Learned estimates of DFT results (not calculations).

| compound | space group | case | method | remark | result |
|---|---|---|---|---|---|
| β-Al1.25Ga0.75O3/β-Al1.5In0.25Ga0.25O3 on β-Al0.5In0.25Ga1.25O3(−201) | - | - | an ML model of a dielectric-dependent hybrid+SOC | this method failed a lab check | conduction band offset E_c(β-Al1.5In0.25Ga0.25O3) − E_c(β-Al1.25Ga0.75O3) 0.01 eV |
| LiHgAl3Si3O12 | No. 173 | - | ML-HSE06 hybrid DFT | - | predicted band gap 4.54 eV |
| SiO2–TiO2–Y2O3 glass (54.1 mol% SiO2, 37.8 mol% TiO2, 8.1 mol% Y2O3) | - | - | ML-HSE06 hybrid DFT | a learned potential made the glass | predicted E_g including tail states 4.54 eV |
| CaBi2O4 | No. 12 | - | ML-r2SCAN meta-GGA | - | electron band mass 0.46 mₑ |
| Al2O3–Nb2O5–WO3 glass (42.9 mol% Al2O3, 35.7 mol% Nb2O5, 21.4 mol% WO3) | - | - | ML-r2SCAN with HSE06's shift | a learned potential made the glass; this method failed a lab check | predicted Tauc band gap 4.25 eV |
| Ti3V3CuRe3Os2 | Amm2 | - | ML-r2SCAN meta-GGA | - | K_0 256 GPa |
| divanadium carbide (010) on magnesium bismuthate (100) | - | - | ML-r2SCAN+rVV10 | this method failed a lab check | work of interfacial separation 5.90 J/m^2 |
| Li3Cu2 | No. 166 | (01-12) slab | ML-r2SCAN meta-GGA | - | surface energy per unit area 0.65 J/m^2 |